barium in rhodium at 400 K; ML-r²SCAN; intergranular segregation free energy -2.2 eV
Zr in Au at 850 K; ML-r²SCAN; intergranular segregation free energy -0.2 eV